Calculated results with some random noise added

approximate HSE06 predicts that one C atom in place of a host O atom and the Ba_Hf substitutional defect side by side in monoclinic HfO2 (P21/c) (remark: the host may rearrange around Ba_Hf–C_O(+6); Ba_Hf–C_O(+6) may not be converged; the host may rearrange around Ba_Hf–C_O(+4); Ba_Hf–C_O(+4) may not be converged) has a location of ε(+6/+4) above the valence band edge of 0.16 eV.
approximate HSE06 gives substitutional C on the Al site as a nearest neighbour of La substituting for Al in α-Al2O3 (R-3c) (remark: C_Al–La_Al(-3) has rearranged away from the named sites; C_Al–La_Al(-4) has rearranged away from the named sites; the host may rearrange around C_Al–La_Al(-4); C_Al–La_Al(-4) may not be converged) a transition level for -3/-4 relative to the VBM of 6.88 eV.